Estimated by a model fitted to DFT

Within surrogate r2SCAN+rVV10, VB₂ (101̄1)/YSe (100) is found to have a work of separation W_sep of 1.96 J/m2.
Within surrogate r2SCAN+rVV10, BaSnO₃ (100)/CrN (100) is found to have a work of separation W_sep of 3.3 J/m2.
Fe (110)/MgH₂ (110) was studied in surrogate r2SCAN+rVV10 (remark: this method failed a lab check: work of separation), where its work of separation W_sep equals 2.26 J/m2.
Im-3m V(100) on I4/mmm La2BiO2(101) was studied in surrogate r2SCAN+rVV10, where its work of separation W_sep equals 2.23 J/m2.
AgMg (110) in contact with polar orthorhombic hafnia-structured ZrO₂ (100) was studied in surrogate r2SCAN+rVV10 (remark: this method failed a lab check: a work of adhesion's change between two substrates), where its work of separation W_sep equals 1.03 J/m2.
TaMoN (001)/β-Co (100) was studied in surrogate r2SCAN+rVV10, where its work of separation W_sep equals 2.59 J/m2.
Mo₃Ge (100)/NaInSe₂ (112̄0) was studied in surrogate r2SCAN+rVV10 (remark: this method failed a lab check: work of separation), where its work of separation W_sep equals 1.98 J/m2.
Within surrogate r2SCAN+rVV10, HoTl (100)/LaMg (100) is found to have a work of separation W_sep of 2.04 J/m2.